Within ML-r2SCAN meta-GGA, Pd5B2 (C2/c) is found to have a phonon-limited resistivity at 300 K of 19.9 μΩ cm. Se6SrY4 (Cmcm) was studied in ML-r2SCAN meta-GGA, where its phonon-limited resistivity at 300 K equals 84 μΩ cm. AsCuGeTe (R3m) was studied in ML-r2SCAN meta-GGA, where its phonon-limited resistivity at 300 K equals 51 μΩ cm. Within ML-PBEsol + SOC, manganese diboride (MnB2) (P6_3/mmc) is found to have a phonon-limited resistivity at 300 K of 24.3 μΩ cm. C3Nb3V (Cmcm) was studied in ML-r2SCAN meta-GGA, where its phonon-limited resistivity at 300 K equals 38.9 μΩ cm. Ga2LiNZr3 (Fd-3m) was studied in ML-GGA-PBEsol, where its phonon-limited resistivity at 300 K equals 135 μΩ cm. Within ML-r2SCAN meta-GGA, SiSr2Tc3 (P6_3/mmc) is found to have a phonon-limited resistivity at 300 K of 48 μΩ cm. cuprokalininite (copper thiochromite) was studied in ML-r2SCAN meta-GGA, where its phonon-limited resistivity at 300 K equals 77 μΩ cm. Ge2HfZn (P4/nmm) was studied in ML-r2SCAN meta-GGA, where its phonon-limited resistivity at 300 K equals 24.7 μΩ cm. Co6ScSi4 (P-6m2) was studied in ML-GGA-PBEsol, where its phonon-limited resistivity at 300 K equals 42.4 μΩ cm. Cu5Y (P6/mmm) was studied in ML-GGA-PBEsol, where its phonon-limited resistivity at 300 K equals 9.3 μΩ cm. ZrTa2C3 (Immm) was studied in ML-r2SCAN meta-GGA, where its phonon-limited resistivity at 300 K equals 18.8 μΩ cm. HfV2Mo (Immm) was studied in ML-PBEsol + SOC, where its phonon-limited resistivity at 300 K equals 43.3 μΩ cm. La7Zn5 (C2/m) was studied in ML-r2SCAN meta-GGA, where its phonon-limited resistivity at 300 K equals 198 μΩ cm. La7Pd3 (P6_3mc) was studied in ML-r2SCAN meta-GGA, where its phonon-limited resistivity at 300 K equals 310 μΩ cm. Within ML-PBEsol + SOC, BaCuIn2 (Cmcm) is found to have a phonon-limited resistivity at 300 K of 35.3 μΩ cm. Within ML-r2SCAN meta-GGA, MoSiTi (P-6m2) is found to have a phonon-limited resistivity at 300 K of 39.6 μΩ cm. Ge3Te4 (Cmmm) was studied in ML-r2SCAN meta-GGA, where its phonon-limited resistivity at 300 K equals 43.0 μΩ cm. Within ML-r2SCAN meta-GGA, Ge3Zr2 (C222_1) is found to have a phonon-limited resistivity at 300 K of 42.5 μΩ cm. Within ML-r2SCAN meta-GGA, Co2La (P6_3/mmc) is found to have a phonon-limited resistivity at 300 K of 80 μΩ cm. Within ML-GGA-PBEsol, Ga7Sb11Sc14SnTe7 (R-3m) is found to have a phonon-limited resistivity at 300 K of 45.2 μΩ cm. Within ML-r2SCAN meta-GGA, Ge4Hf2P2Pd3Zr4 (P4mm) is found to have a phonon-limited resistivity at 300 K of 35.6 μΩ cm. Ca2IrPd2 (Immm) was studied in ML-GGA-PBEsol, where its phonon-limited resistivity at 300 K equals 12.4 μΩ cm. BeN4Zr3 (Pm-3m) was studied in ML-r2SCAN meta-GGA, where its phonon-limited resistivity at 300 K equals 26.5 μΩ cm.